Estimates, from a fitted model

# ML-estimated thermal conductivity [W/(m K)]
KLu(SeO4)2: 2.32
Sm2Se2O: 1.85
Sc0.13Al0.87N: 8.5
YNi0.95Nb0.05Sb: 2.54
Rb2NaAs3S6: 0.89
TmPdN: 7.6
Sc0.34Yb1.66Si2O7: 3.95
Ba3V2Ge3Bi4O20: 1.11
Ga2Co: 34.8
Ca2SnSeO7: 2.06
SrMo4As3: 7.4
HfRhSb: 9.6
Cs3HfIn3Sn4: 0.85
Y2O2.55S0.45: 7.7
DyCuSeO: 2.00
SrTi0.95Mo0.05O3: 8.3
Hg0.67Cd0.33Te: 0.97
RbSm2Ag3S5 [No. 63]: 0.69
SrFBaBiSe3 [No. 129]: 0.67
CsAg5O3: 0.81
CeLuSe3: 0.98
Sr(HO)2: 8.1
Ag3PSe4: 0.328
Na4V2P2WS14: 1.02